ML estimates for known or invented materials

ML-r2SCAN+rVV10 run on BiF3 [Pnma] finished: elastic constant (C33) = 118 GPa
ML-DFT (r2SCAN) run on Sc7Pd2Se2 [Imm2, #44] finished: elastic constant (C33) = 128 GPa
ML-DFT (r2SCAN) run on Os3Ti2Ag4 [C2/m, #12] finished: elastic constant (C33) = 260 GPa
ML-DFT (r2SCAN) run on La4In3Pd4Au3 [P-31m, #162] finished: elastic constant (C33) = 103 GPa